Throughout this document, values are a machine-learned model's estimates of what the named functional would produce, not calculations or measurements. Some random noise has been added.

[ML-estimated r2SCAN] The segregation energy (energy change on moving the dopant from inside the semiconductor to its most stable interface site) for substitutional Mg at the interface between amorphous Ga0.7La0.3O1.5 and Si(001) (remark: an idealized interface; a learned potential made the glass) is -1.0 eV.
Next is an interface between La and Si(001) containing interstitial O (remark: an idealized interface), where ML-estimated r2SCAN puts the best-site segregation energy at -2.63 eV.
ML-estimated r2SCAN | Sn substituting for Ge in the interfacial region of FeGe/Ge(110) (remark: an idealized interface) | dopant segregation energy (best interface site relative to the semiconductor interior, negative if the interface is preferred) | -0.3 eV
The segregation energy (energy change on moving the dopant from inside the semiconductor to its most stable interface site) for an interface between PtGa2 and Ge(111) containing Al substituting for Ge (remark: an idealized interface), according to ML-estimated r2SCAN, is -0.90 eV.
If ML-estimated r2SCAN is used for a substitutional B atom sitting between the HfH2 film and the Si(001) surface (remark: an idealized interface), the resulting segregation energy (best interface site versus semiconductor bulk, negative values favour pile-up) is -1.4 eV.
The segregation energy per dopant atom that ML-estimated r2SCAN assigns to one Pd atom in an interstitial position located at the SiGe3(001)/amorphous SiO2 boundary (remark: an idealized interface; a learned potential made the glass) is about -1.5 eV.
ML-estimated r2SCAN predicts the segregation energy (negative when the best interface site is more stable than a site inside the semiconductor) for Sn occupying one Si site at the interface of Zn on Si(111) (remark: an idealized interface) to be -0.54 eV.
